A fitted model's guesses

With ML-DFT (r2SCAN), we obtain for Ca3 K2 O10 Si3(010) in P-1 a specific surface energy of 0.70 J m⁻².

With ML-DFT (r2SCAN), we obtain for the (131) surface of TiGe3 in Cmcm a specific surface energy of 1.07 J m⁻².